| formula | functional | remark | threshold voltage shift [V] |
|---|---|---|---|
| a-SiO2/(Al,V)O_x/a-HfO2 (Al:V = 50:50 in the interlayer) | ML-DFT-r2SCAN | a learned potential made the glass; this method failed a lab check; the HfO2 is largely crystalline | 0.03 |
| a-SiO2/(Bi,Ta)O_x/a-HfO2 (Bi:Ta = 50:50 in the interlayer) | ML-DFT-r2SCAN | a learned potential made the glass; this method failed a lab check; the HfO2 is largely crystalline | -0.47 |
| a-SiO2/(P,Lu)O_x/a-HfO2 (P:Lu = 75:25 in the interlayer) | ML-DFT-r2SCAN | a learned potential made the glass; this method failed a lab check; the HfO2 is largely crystalline | -0.38 |
| amorphous SiO2/HfO2 with an oxide layer of Te, at 3.6×10¹⁴ cations/cm² | ML-DFT-r2SCAN | a learned potential made the glass; this method failed a lab check; the HfO2 is largely crystalline | -0.91 |
| amorphous SiO2/HfO2 with an oxide layer of 75% Cs and 25% Sc | ML-DFT-r2SCAN | a learned potential made the glass; this method failed a lab check; the HfO2 is largely crystalline | -1.75 |
| a-SiO2/(Li,V)O_x/a-HfO2 (Li:V = 50:50 in the interlayer) | ML-DFT-r2SCAN | a learned potential made the glass; this method failed a lab check; the HfO2 is largely crystalline | -0.72 |
| a-SiO2/(Nd,Ga)O_x/a-HfO2 (Nd:Ga = 75:25 in the interlayer) | ML-DFT-r2SCAN | a learned potential made the glass; this method failed a lab check; the HfO2 is largely crystalline | -0.46 |
| a-SiO2/(Rb,U)O_x/a-HfO2 (Rb:U = 75:25 in the interlayer) | ML-DFT-r2SCAN | a learned potential made the glass; this method failed a lab check; the HfO2 is largely crystalline | -1.34 |
| a-SiO2/(Mo,Al)O_x/a-HfO2 (Mo:Al = 50:50 in the interlayer) | ML-DFT-r2SCAN | a learned potential made the glass; this method failed a lab check; the HfO2 is largely crystalline | 0.04 |
| a-SiO2/(B,Mg)O_x/a-HfO2 (B:Mg = 50:50 in the interlayer) | ML-DFT-r2SCAN | a learned potential made the glass; this method failed a lab check; the HfO2 is largely crystalline | -0.28 |
| a-SiO2/(Sn,Sr)O_x/a-HfO2 (Sn:Sr = 75:25 in the interlayer) | ML-DFT-r2SCAN | a learned potential made the glass; this method failed a lab check; the HfO2 is largely crystalline | -0.35 |
| a-SiO2/(Ca,Tm)O_x/a-HfO2 (Ca:Tm = 50:50 in the interlayer) | ML-DFT-r2SCAN | a learned potential made the glass; this method failed a lab check; the HfO2 is largely crystalline | -0.60 |
| a-SiO2/(Mg,V)O_x/a-HfO2 (Mg:V = 50:50 in the interlayer) | ML-DFT-r2SCAN | a learned potential made the glass; this method failed a lab check; the HfO2 is largely crystalline | -0.20 |
| a-SiO2/BO_x/a-HfO2 | ML-DFT-r2SCAN | a learned potential made the glass; this method failed a lab check; the HfO2 is largely crystalline | -0.14 |
| amorphous SiO2/HfO2 with an oxide layer of 75% Pa and 25% In | ML-DFT-r2SCAN | a learned potential made the glass; this method failed a lab check; the HfO2 is largely crystalline | -0.17 |
| a-SiO2/(Ge,Sr)O_x/a-HfO2 (Ge:Sr = 75:25 in the interlayer) | ML-DFT-r2SCAN | a learned potential made the glass; this method failed a lab check; the HfO2 is largely crystalline | -0.41 |
| amorphous SiO2/HfO2 with an oxide layer of 75% Y and 25% Zr | ML-DFT-r2SCAN | a learned potential made the glass; this method failed a lab check; the HfO2 is largely crystalline | -0.31 |
| a-SiO2/(Ca,Ta)O_x/a-HfO2 (Ca:Ta = 50:50 in the interlayer) | ML-DFT-r2SCAN | a learned potential made the glass; this method failed a lab check; the HfO2 is largely crystalline | -0.47 |
| a-SiO2/(Ca,Ta)O_x/a-HfO2 (Ca:Ta = 75:25 in the interlayer) | ML-DFT-r2SCAN | a learned potential made the glass; this method failed a lab check; the HfO2 is largely crystalline | -0.70 |
| a-SiO2/(Ta,La)O_x/a-HfO2 (Ta:La = 75:25 in the interlayer) | ML-DFT-r2SCAN | a learned potential made the glass; this method failed a lab check; the HfO2 is largely crystalline | -0.26 |
| a-SiO2/(Na,Ti)O_x/a-HfO2 (Na:Ti = 75:25 in the interlayer) | ML-DFT-r2SCAN | a learned potential made the glass; this method failed a lab check; the HfO2 is largely crystalline | -1.33 |
| a-SiO2/(Mo,B)O_x/a-HfO2 (Mo:B = 75:25 in the interlayer) | ML-DFT-r2SCAN | a learned potential made the glass; this method failed a lab check; the HfO2 is largely crystalline | -0.23 |
| a-SiO2/(Lu,Pm)O_x/a-HfO2 (Lu:Pm = 75:25 in the interlayer) | ML-DFT-r2SCAN | a learned potential made the glass; this method failed a lab check; the HfO2 is largely crystalline | -0.31 |
| a-SiO2/(Pa,Ga)O_x/a-HfO2 (Pa:Ga = 75:25 in the interlayer) | ML-DFT-r2SCAN | a learned potential made the glass; this method failed a lab check; the HfO2 is largely crystalline | -0.13 |
| a-SiO2/(Ce,Li)O_x/a-HfO2 (Ce:Li = 50:50 in the interlayer) | ML-DFT-r2SCAN | a learned potential made the glass; this method failed a lab check; the HfO2 is largely crystalline | -0.73 |
| a-SiO2/(Eu,Rb)O_x/a-HfO2 (Eu:Rb = 75:25 in the interlayer) | ML-DFT-r2SCAN | a learned potential made the glass; this method failed a lab check; the HfO2 is largely crystalline | -0.85 |
| a-SiO2/(Ca,Na)O_x/a-HfO2 (Ca:Na = 50:50 in the interlayer) | ML-DFT-r2SCAN | a learned potential made the glass; this method failed a lab check; the HfO2 is largely crystalline | -1.26 |
| a-SiO2/(Lu,Nd)O_x/a-HfO2 (Lu:Nd = 50:50 in the interlayer) | ML-DFT-r2SCAN | a learned potential made the glass; this method failed a lab check; the HfO2 is largely crystalline | -0.42 |
| a-SiO2/(Ce,La)O_x/a-HfO2 (Ce:La = 75:25 in the interlayer) | ML-DFT-r2SCAN | a learned potential made the glass; this method failed a lab check; the HfO2 is largely crystalline | -0.51 |
| a-SiO2/(Ce,Ge)O_x/a-HfO2 (Ce:Ge = 50:50 in the interlayer) | ML-DFT-r2SCAN | a learned potential made the glass; this method failed a lab check; the HfO2 is largely crystalline | -0.40 |
| amorphous SiO2/HfO2 with an oxide layer of 75% Li and 25% Be | ML-DFT-r2SCAN | a learned potential made the glass; this method failed a lab check; the HfO2 is largely crystalline | -0.68 |